Learned estimates of DFT results (not simulated directly)

We ran ML-r²SCAN+rVV10 on Rb2CaBaCl6 (P21/m) and found that its shear modulus is 9.7 GPa.
We ran ML-r2SCAN on crystalline MoBa in contact with HfO2, with 4.5 interfacial O atoms per nm² (remark: a learned potential made the glass) and found that its unrelaxed work of separation is 2.57 J/m².